rhombohedral Zr₁₃Co₂Sb₂Te₄ (R3) by ML-r2SCAN => largest phonon band gap 0 cm-1
trigonal BaO (P3₂21) by ML-r²SCAN+rVV10 => largest phonon band gap 21 cm-1
triclinic KSn(SO₄)Cl (P1) by ML-r2SCAN => largest phonon band gap 311 cm-1
monoclinic InMo₂O₇F (P2/c) by ML-r2SCAN => largest phonon band gap 52 cm-1
CuCoGeSe4 (P4122) by ML-r2SCAN => largest phonon band gap 0 cm-1
Fe4BBi2 (P1) by ML-r2SCAN => largest phonon band gap 161 cm-1
monoclinic SrMg₂Bi₂ (C2) by ML-r²SCAN+rVV10 => largest phonon band gap 40 cm-1
GdY3B4O12 (P-1) by ML-r2SCAN => largest phonon band gap 216 cm-1
tetragonal Si₃F₄ (P4₂/mbc) by ML-r2SCAN => largest phonon band gap 68 cm-1
triclinic Ra₆MnIn(BO₃)₆ (P-1) by ML-r²SCAN+U => largest phonon band gap 200 cm-1
Ho6ReO12 (C2/m) by ML-r2SCAN => largest phonon band gap 21 cm-1
Sr2LaPtO6 (P21/c) by ML-r2SCAN => largest phonon band gap 88 cm-1
orthorhombic Sr₃NaF₇ (Cmcm) by ML-r2SCAN => largest phonon band gap 2 cm-1
triclinic Na₂C₃O₃ (P-1) by ML-r2SCAN => largest phonon band gap 364 cm-1
triclinic K₃₅Pa₇GeO₃₇ (P1) by ML-r²SCAN+U => largest phonon band gap 44 cm-1
tetragonal Mg₄FeF₁₀ (I4/m) by ML-r²SCAN+U => largest phonon band gap 0 cm-1
trigonal HgSb₂O₆ (P-31m) by ML-r2SCAN => largest phonon band gap 52 cm-1
tetragonal Zn₃MnGa₈O₁₆ (P-4m2) by ML-r²SCAN+U => largest phonon band gap 9 cm-1
monoclinic Sr₂GeSe₂S₂ (P2₁/m) by ML-r²SCAN+rVV10 => largest phonon band gap 77 cm-1
triclinic Ba₃Ca₂Mg₄Al₆N₁₂ (P-1) by ML-r2SCAN => largest phonon band gap 0 cm-1
hexagonal Zr₆CoAs₂ (P-62m) by ML-r2SCAN => largest phonon band gap 0 cm-1
CaPr10O16 (R3m) by ML-r2SCAN => largest phonon band gap 24 cm-1
monoclinic Sr₂CaMnO₆ (P2₁/c) by ML-r2SCAN => largest phonon band gap 71 cm-1
trigonal Sr₃Na₂Zn₂As₄ (P-3m1) by ML-r2SCAN => largest phonon band gap 0 cm-1
cubic CaAuSr (F-43m) by ML-r²SCAN+rVV10 => largest phonon band gap 16 cm-1
monoclinic Ca₄Cu₂RuO₈ (Pc) by ML-r²SCAN+rVV10 => largest phonon band gap 8 cm-1
cubic Ca₂AsH (Fd-3m) by ML-r2SCAN => largest phonon band gap 380 cm-1
monoclinic MgSr₃O₄ (Cm) by ML-r2SCAN => largest phonon band gap 20 cm-1
SrZr3CS5 (Pnma) by ML-r²SCAN+rVV10 => largest phonon band gap 164 cm-1
RaLi3SbPtO7 (P312) by ML-r2SCAN => largest phonon band gap 38 cm-1
SrLaAuS3 (Pnma) by ML-r²SCAN+rVV10 => largest phonon band gap 17 cm-1
orthorhombic ErCu₃O₂(SO₃)₂Cl (Pmmn) by ML-r2SCAN => largest phonon band gap 205 cm-1